Properties predicted by machine learning for known or invented materials (not simulated directly)

ML-DFT (r2SCAN) run on manganese gallium selenide [Fd-3m, no. 227] finished: vibrational free energy (50 K) = 26 meV/atom
ML-r2SCAN+rVV10 run on Ca2BeZn3Te6 [P-3] finished: vibrational free energy (50 K) = 25 meV/atom
ML-DFT (r2SCAN) run on Na₃Gd(BH₄)₆ [P2₁/c, no. 14] finished: vibrational free energy (50 K) = 196 meV/atom
ML-DFT (r2SCAN) run on YLuO₃ [Pnma, no. 62] finished: vibrational free energy (50 K) = 56 meV/atom
ML-DFT (r2SCAN) run on ordered Ba₀.₅Ca₀.₅O₂ [P4/mmm, no. 123] finished: vibrational free energy (50 K) = 52 meV/atom
ML-r2SCAN+U run on silver cobalt oxide [R-3m, no. 166] finished: vibrational free energy (50 K) = 73 meV/atom
ML-DFT (r2SCAN) run on ordered Ga₀.₈₇₅Al₀.₁₂₅P [F-43m, no. 216] finished: vibrational free energy (50 K) = 48 meV/atom
ML-r2SCAN+rVV10 run on CaSnOSe [Pnma] finished: vibrational free energy (50 K) = 37 meV/atom
ML-DFT (r2SCAN) run on CuGe₂P₃ [Imm2, no. 44] finished: vibrational free energy (50 K) = 46 meV/atom
ML-r2SCAN+rVV10 run on YBiS₃ [P2₁/m, no. 11] finished: vibrational free energy (50 K) = 32 meV/atom
ML-DFT (r2SCAN) run on Sr₂YBiO₆ [R-3, no. 148] finished: vibrational free energy (50 K) = 52 meV/atom
ML-r2SCAN+U run on Ca₈Mn₃O₁₁ [R-3m, no. 166] finished: vibrational free energy (50 K) = 53 meV/atom
ML-r2SCAN+U run on Ni₂Mg₃O₈ [P-1, no. 2] finished: vibrational free energy (50 K) = 77 meV/atom
ML-DFT (r2SCAN) run on MnCa₂S₄ [C2/m, no. 12] finished: vibrational free energy (50 K) = 37 meV/atom
ML-DFT (r2SCAN) run on YPdAs [P-62m, no. 189] finished: vibrational free energy (50 K) = 24 meV/atom
ML-DFT (r2SCAN) run on sodium octahydrotriborate [P2₁/m, no. 11] finished: vibrational free energy (50 K) = 199 meV/atom
ML-DFT (r2SCAN) run on SnHfBi [F-43m, no. 216] finished: vibrational free energy (50 K) = 18 meV/atom
ML-r2SCAN+U run on calcium-ferrite-type CaCr₂O₄ finished: vibrational free energy (50 K) = 74 meV/atom
ML-DFT (r2SCAN) run on Zr₂AgGe₄ [Cmcm, no. 63] finished: vibrational free energy (50 K) = 29 meV/atom
ML-r2SCAN+rVV10 run on ordered ScSe₁.₅S₀.₅ [P3m1, no. 156] finished: vibrational free energy (50 K) = 32 meV/atom
ML-DFT (r2SCAN) run on Cs₃NbZnAu₂F₁₅ [P2₁/c, no. 14] finished: vibrational free energy (50 K) = 42 meV/atom
ML-DFT (r2SCAN) run on Hf3MnFeNi3Rh8 [P-4m2] finished: vibrational free energy (50 K) = 30 meV/atom
ML-r2SCAN+rVV10 run on YAuS₂ [Pmn2₁, no. 31] finished: vibrational free energy (50 K) = 30 meV/atom
ML-DFT (r2SCAN) run on BaPtRhO₆ [P312, no. 149] finished: vibrational free energy (50 K) = 64 meV/atom